Surrogate-model predictions (not simulated directly).

Within ML-r²SCAN, Sr4Ca6In5Ge4Au6 (space group P4mm) is found to have an incompressibility of 50.2 GPa.

Within ML-r²SCAN, CaNiScSnP (space group P4/nmm) is found to have an estimated energy band gap of 0.00 eV.

Within ML-HSE, CdSr2O3 (space group Cc) is found to have an electronic part of the relative permittivity (εel) of 3.57.

Within ML-r²SCAN, LaHfC2 (space group Cc) is found to have an estimated energy band gap of 0.00 eV.

Within ML-HSE06, on the structure from r²SCAN+U, Li3Mn4PaO12 (space group Im-3) is found to have an electronic part of the relative permittivity (εel) of 7.11.

Within ML-r²SCAN+rVV10, the (-111) surface plane of C7H8CuIN2O (space group P-1) is found to have a surface energy of 0.14 J m⁻².

Ca3V2O3S4 (space group P63) was studied in ML-r²SCAN, where its electron effective mass equals 4.9 m_e.

Within ML-GGA-PBEsol, CsZnScSe3 (space group Amm2) is found to have an estimated energy band gap of 1.54 eV.